Predictions of a model fitted to DFT for possibly hypothetical materials.

Within ML-r2SCAN+rVV10 with HSE06 band edges, germanium monosulfide (100) (Pnma) covered by carbon (110) (Fd-3m) is found to have a valence band offset E_v(C) − E_v(GeS) of -0.62 eV.
Fm-3m NaBr(100) on F-43m SiC(100) was studied in ML-r2SCAN+rVV10 with HSE06 band edges, where its valence band offset E_v(NaBr) − E_v(SiC) equals -2.45 eV.
alumina (0001) (R-3c) covered by potassium bromide (100) (Fm-3m) was studied in ML-r2SCAN+rVV10 with HSE06 band edges, where its valence band offset E_v(KBr) − E_v(Al2O3) equals 0.46 eV.
Within ML-r2SCAN+rVV10 with HSE06 band edges, indium antimonide (110) (F-43m) covered by gadolinium aluminate (001) (Pnma) (remark: 4f levels left out) is found to have a valence band offset E_v(GdAlO3) − E_v(InSb) of -3.41 eV.
selenium dioxide (100) (P41212) covered by Ba2ZnN2 (001) (I4/mmm) was studied in ML-r2SCAN+rVV10 with HSE06 band edges, where its valence band offset E_v(Ba2ZnN2) − E_v(SeO2) equals 2.52 eV.
Within ML-r2SCAN+rVV10 with HSE06 band edges, Cmce P(010) on I-42d CuAlS2(101) is found to have a valence band offset E_v(P) − E_v(CuAlS2) of 1.22 eV.
Bi2TeO6 (010) (Cmce) covered by cadmium sulfide (10-10) (P63mc) was studied in ML-r2SCAN+rVV10 with HSE06 band edges, where its valence band offset E_v(CdS) − E_v(Bi2TeO6) equals 1.12 eV.
PZT 50/50 (110) (I4mm) [perovskite (100)] covered by AlInN2 (100) (Pmc21) [wurtzite (11-20)] was studied in ML-r2SCAN+rVV10 with HSE06 band edges, where its valence band offset E_v(AlInN2) − E_v(Pb2ZrTiO6) equals 0.73 eV.
indium nitride (0001)A (P63mc) covered by tungsten disulfide (0001) (P63/mmc) was studied in ML-r2SCAN+rVV10 with HSE06 band edges, where its valence band offset E_v(WS2) − E_v(InN) equals 0.53 eV.
Within ML-r2SCAN+rVV10 with HSE06 band edges, P-3m1 CaMg2Bi2(01-11) on R-3m SrCN2(01-12) is found to have a valence band offset E_v(CaMg2Bi2) − E_v(SrCN2) of 3.10 eV.
magnesium stannide (111) (Fm-3m) covered by Si3Ge (112) (P-4m2) [diamond structure (110)] was studied in ML-r2SCAN+rVV10 with HSE06 band edges, where its valence band offset E_v(Si3Ge) − E_v(Mg2Sn) equals -0.33 eV.
Within ML-r2SCAN+rVV10 with HSE06 band edges, P3221 SiO2(01-11) on P4mm BaTiO3(100) is found to have a valence band offset E_v(SiO2) − E_v(BaTiO3) of -1.38 eV.
Within ML-r2SCAN+rVV10 with HSE06 band edges, tin selenide (100) (Pnma) covered by lithium zinc nitride (110) (F-43m), fit 2 is found to have a valence band offset E_v(LiZnN) − E_v(SnSe) of -0.44 eV.
silica (10-10) (P3221) covered by yttrium fluoride (101) (Pnma) was studied in ML-r2SCAN+rVV10 with HSE06 band edges, where its valence band offset E_v(YF3) − E_v(SiO2) equals -1.82 eV.
hafnium oxide (001) (Pbca) covered by CdZnTe2 (100) (P-4m2) [zincblende (110)], fit 3 was studied in ML-r2SCAN+rVV10 with HSE06 band edges, where its valence band offset E_v(CdZnTe2) − E_v(HfO2) equals 3.49 eV.
Within ML-r2SCAN+rVV10 with HSE06 band edges, I41/a CaMoO4(112) on P3121 GeO2(10-10), fit 2 is found to have a valence band offset E_v(CaMoO4) − E_v(GeO2) of 0.47 eV.
Within ML-r2SCAN+rVV10 with HSE06 band edges, SiSn (110) (F-43m) covered by zirconium diselenide (0001) (P-3m1) is found to have a valence band offset E_v(ZrSe2) − E_v(SiSn) of -0.39 eV.
boron phosphide (110) (F-43m) covered by magnesium selenide (100) (Fm-3m) was studied in ML-r2SCAN+rVV10 with HSE06 band edges, where its valence band offset E_v(MgSe) − E_v(BP) equals -1.02 eV.
gallium arsenide (110) (F-43m) covered by nickel fluoride (100) (P42/mnm), fit 2 was studied in ML-r2SCAN+rVV10 with HSE06 band edges, where its valence band offset E_v(NiF2) − E_v(GaAs) equals -3.56 eV.
Within ML-r2SCAN+rVV10 with HSE06 band edges, Fm-3m BaO(100) on P4/nmm LaOF(001), fit 3 is found to have a valence band offset E_v(BaO) − E_v(LaOF) of 1.44 eV.
Within ML-r2SCAN+rVV10 with HSE06 band edges, copper antimony disulfide (001) (Pnma) covered by bismuth triiodide (01-12) (R-3) is found to have a valence band offset E_v(BiI3) − E_v(CuSbS2) of -0.90 eV.
Within ML-r2SCAN+rVV10 with HSE06 band edges, Pnma BeAl2O4(010) on Cmcm Gd3NbO7(100) (remark: 4f levels left out) is found to have a valence band offset E_v(BeAl2O4) − E_v(Gd3NbO7) of -0.84 eV.
Within ML-r2SCAN+rVV10 with HSE06 band edges, magnesium antimonide (10-11) (P-3m1) covered by zinc sulfide (110) (F-43m) is found to have a valence band offset E_v(ZnS) − E_v(Mg3Sb2) of -2.01 eV.
Within ML-r2SCAN+rVV10 with HSE06 band edges, Fd-3m C(100) on F-43m ZnS(100) is found to have a valence band offset E_v(C) − E_v(ZnS) of 0.53 eV.
Within ML-r2SCAN+rVV10 with HSE06 band edges, strontium tungstate (001) (I41/a) covered by molybdenum disulfide (0001) (P63/mmc) is found to have a valence band offset E_v(MoS2) − E_v(SrWO4) of 2.61 eV.
P4/nmm PrOI(001) on Pmn21 AgCd2GaS4(110), fit 2 was studied in ML-r2SCAN+rVV10 with HSE06 band edges (remark: 4f levels left out), where its valence band offset E_v(PrOI) − E_v(AgCd2GaS4) equals -0.56 eV.
Within ML-r2SCAN+rVV10 with HSE06 band edges, hafnium oxide (010) (Pbca) covered by ZnPdF6 (0001) (R-3) is found to have a valence band offset E_v(ZnPdF6) − E_v(HfO2) of -1.53 eV.
Within ML-r2SCAN+rVV10 with HSE06 band edges, zinc diphosphide (001) (P43212) covered by hafnium oxide (010) (Pbca) is found to have a valence band offset E_v(HfO2) − E_v(ZnP2) of -3.11 eV.
copper gallium diselenide (101) (I-42d) covered by lanthanum oxide (0001) (P-3m1), fit 2 was studied in ML-r2SCAN+rVV10 with HSE06 band edges, where its valence band offset E_v(La2O3) − E_v(CuGaSe2) equals -1.86 eV.
Within ML-r2SCAN+rVV10 with HSE06 band edges, GST (0001) (P-3m1) covered by cadmium telluride (110) (F-43m) is found to have a valence band offset E_v(CdTe) − E_v(Ge2Sb2Te5) of -0.64 eV.
Within ML-r2SCAN+rVV10 with HSE06 band edges, P63/mmc CuAlO2(10-10) on I-42d ZnSiAs2(100), fit 3 is found to have a valence band offset E_v(CuAlO2) − E_v(ZnSiAs2) of -1.15 eV.
Within ML-r2SCAN+rVV10 with HSE06 band edges, molybdenum ditelluride (0001) (P63/mmc) covered by titanium trisulfide (001) (P21/m) is found to have a valence band offset E_v(TiS3) − E_v(MoTe2) of -0.49 eV.